Approximate values from a learned model for real and hypothetical materials (not first-principles results):

At the ML-DFT (r2SCAN) level, Al0.66Si0.24Sc0.1O1.62 glass (remark: a learned potential made the glass) shows a form. energy of -3.13 eV/atom. At the ML-DFT (r2SCAN) level, Si0.82Ta0.18O2.09 glass (remark: a learned potential made the glass) shows a form. energy of -2.92 eV/atom. At the ML-DFT (r2SCAN) level, Si0.63Ta0.37O2.19 glass (remark: a learned potential made the glass) shows a form. energy of -2.93 eV/atom. According to ML-DFT (r2SCAN), Al0.48La0.21Ta0.18Si0.13O1.75 glass (remark: a learned potential made the glass) has a form. energy of -3.23 eV/atom. At the ML-DFT (r2SCAN) level, amorphous Se86Sc14 oxide (remark: a learned potential made the glass) shows a form. energy of -1.70 eV/atom. At the ML-r2SCAN+D3 level, As0.44S0.27Ge0.15Se0.14 glass (remark: a learned potential made the glass) shows a form. energy of -0.05 eV/atom. At the ML-r2SCAN+D3 level, Te0.59Sb0.3Ga0.11 glass (remark: a learned potential made the glass) shows a form. energy of -0.07 eV/atom. At the ML-r2SCAN+D3 level, S-As glass (10 at.% As, balance S) (remark: a learned potential made the glass) shows a form. energy of 0.01 eV/atom. At the ML-r2SCAN+D3 level, amorphous Ge6Si13Te46Se35 (remark: a learned potential made the glass) shows a form. energy of -0.09 eV/atom. According to ML-DFT (r2SCAN), amorphous Si89Ti7Sc4 oxynitride with 10% N (remark: a learned potential made the glass) has a form. energy of -2.72 eV/atom. According to ML-DFT (r2SCAN), Al0.53Y0.27Si0.13Ta0.07O1.64 glass (remark: a learned potential made the glass) has a form. energy of -3.28 eV/atom. At the ML-DFT (r2SCAN) level, amorphous Sb57Ti43 oxynitride with 29% N (remark: a learned potential made the glass) shows a form. energy of -1.70 eV/atom. According to ML-DFT (r2SCAN), Ta0.34Si0.33Al0.33O2 glass (remark: a learned potential made the glass) has a form. energy of -2.98 eV/atom. According to ML-DFT (r2SCAN), amorphous Mg68Si26Ta6 oxide (remark: a learned potential made the glass) has a form. energy of -2.92 eV/atom. At the ML-r2SCAN+D3 level, Ge0.29S0.27Se0.19Sb0.13Si0.12 glass (remark: a learned potential made the glass) shows a form. energy of -0.21 eV/atom. According to ML-DFT (r2SCAN), Si0.43Ta0.39Y0.18O2.1 glass (remark: a learned potential made the glass) has a form. energy of -3.08 eV/atom.